Estimates, from a fitted model

Columns: ML-estimated lattice component of the thermal conductivity [W/(m K)]; ML-estimated total thermal conductivity [W/m·K]
Li0.235Yb0.705Fe4Sb12.07 (space group Im-3) | 1.21, 1.52
Cd6Er2P8Sr3 | 2.19, 1.98
CuRu3Sb8 | 2.98, 3.59
LaCa2Si | 1.80, 1.37
RuSi3 | 8.9, 13.6
Li8Pt0.15Ru0.85O6 | 4.76, 3.97
BeGeAs2 | 37.1, 37.1
Cu2In0.1As0.9Se3 | 1.85, 1.62
Ga2Sr5O6 | 2.51, 2.26
Eu0.96Fe4Sb10.746As1.194 (space group No. 204) | 1.66, 1.68
Bi2Pt0.75Ga0.25 | 1.13, 8.1
Mg6.1Ni16Ge6.9 | 3.42, 16.1
Rh2MoAl | 11.5, 30.3
CoSi0.92Ge0.08 | 7.0, 5.3
Zn1.1Cd1.9As2 | 0.84, 1.45
KBaSb | 0.95, 1.07
GaIn2P3 | 32.4, 15.1
ReTeSe0.05S0.95 | 12.1, 6.9
Ag3SiP7 | 1.71, 1.60
FeGd6O2 | 3.41, 2.77
MgSi2Sb2 | 5.8, 5.6
Ga2Ca5Sb6 | 1.20, 1.38
LiPt1.9Pd0.1Al5 | 5.2, 32.2
HgSnAg2Nd6Se13 | 0.68, 0.61
NbNdTe | 4.51, 6.7
Ba0.92Fe3.8Os0.2Sb12.04 | 1.79, 1.78
FeSb2S | 3.98, 4.23
Pr0.225Nd0.675Fe4Sb12 | 1.14, 1.49
GaInO2Se | 6.4, 4.90
Fe2AlLa | 4.47, 4.72
CaLiP | 4.04, 5.1
CaLi3Co2As3 | 3.31, 4.81